Rough figures, taken from calculations and perturbed at random

Calculations on the (Lu_Hf + Cu_i) complex in baddeleyite-type hafnium(IV) oxide with approximate HSE06 yield a pairing energy for (Lu_Hf-Cu_i)^{0} formed from Lu_Hf^{-} + Cu_i^{+} (positive if bound) of 0.16 eV. With approximate HSE06, we obtain for the (P_N + Ga_i) complex in wurtzite gallium mononitride a transition level (3+/+) above Ev of 2.65 eV. Calculations on a P-for-Si substitution adjacent to a vanadium-for-Si substitution in 4H-carborundum with approximate HSE06 yield a pairing energy for (P_Si-vanadium_Si)^{2+} formed from P_Si^{+} + vanadium_Si^{+} (positive if bound) of -0.55 eV. Calculations on Si migration by the vacancy mechanism in AlN [P63mc] (wurtzite, on Al's site, paired with a vacancy of Al, charge -2) with approximate r²SCAN yield a ΔEm for migration in the (0 0 1) plane of 2.92 eV.